Estimates for ideal, clean interfaces

We ran estimated r²SCAN+rVV10 on cubic dititanium carbide (100) on a rutile ruthenium dioxide (110) substrate and found that its work of separation is 6.81 J/m^2.
When fcc rhodium(110) on a pyrochlore lanthanum zirconate (110) substrate is calculated with estimated r²SCAN+rVV10 (remark: this method failed a lab check: work of separation), the work of separation is 1.34 J/m^2.
We ran estimated r²SCAN+rVV10 on tetragonal thorium oxysulfide (001) on a tetragonal barium titanate (100) substrate and found that its work of separation is 0.98 J/m^2.
We ran estimated r²SCAN+rVV10 on cubic SrHg(100) on a cubic iridium(110) substrate and found that its work of separation is 3.31 J/m^2.